| crystal | symmetry | system | functional | remark | result |
|---|---|---|---|---|---|
| Y2InZrP4 | P2/m | - | ML-r2SCAN | - | bulk modulus 95 GPa |
| Y12Zr21Cu2Si35Bi8 | Pm, monoclinic | - | ML-r2SCAN | - | formation energy -0.8 eV/atom |
| amorphous (SnO2)0.75(SrO)0.25 | - | - | ML-r²SCAN+rVV10 | a learned potential made the glass | density 6.0 g/cm³ |
| stack of two MnSb2Se4 monolayers | - | - | ML-r²SCAN+rVV10 | this method failed a lab check | work of separation 0.31 J/m² |
| ErCuOS | R-3m, rhombohedral | - | ML-r2SCAN | - | electronic permittivity by r2SCAN 6.4 |
| 1L-ZrS3 supported on TiS2 | - | - | ML-r²SCAN+rVV10 with HSE06 band edges | this method failed a lab check | electron barrier 1.2 eV |
| Be2SiO4 | P21/m, monoclinic | P_{Si} | ML-HSE06 | further charges may be stable | transition level above valence band (+1/0) 5.9 eV |
| Al2Bi6S9O3 | R-3 | - | ML-HSE06 | - | electronic permittivity 9 |
| CaMnTi2N4 | P-31c, trigonal | - | ML-r2SCAN | - | plasma frequency 1.9 eV |
| Mn2AsTe | I4/mmm | - | ML-HSE06 | - | predicted band gap 0.0 eV |
| TlBa5Cl4 | I4/m, tetragonal | - | ML-r2SCAN | - | resistivity at 300 K 69 μΩ cm |
| amorphous (ZnO)0.46(SiO2)0.27(WO3)0.18(SnO2)0.09 | - | - | ML-r2SCAN | a learned potential made the glass | static dielectric constant 10 |